Surrogate-model predictions

InGaN<sub>2</sub>(110) [Pmc2<sub>1</sub>] [wurtzite (10-10)]/Ca<sub>2</sub>SnO<sub>4</sub>(010) [Pbam] junction by ML-r2SCAN+rVV10 -> work of separation 1.56 J/m²
Sn(100) on IrO2(100) (rutile structure) by ML-r2SCAN+rVV10 (remark: this method has passed no lab check, and failed one on pairs that react) -> work of separation 2.29 J/m²